These calculated values have been blurred a little, so none is exact

Formula & Case & Theory & Binding energy of the complex (positive if bound) for neutral defects [eV] \\
\hline
silicon-I & complex of In at a substitutional site and Se at a substitutional site & approximate HSE06 & 2.11 \\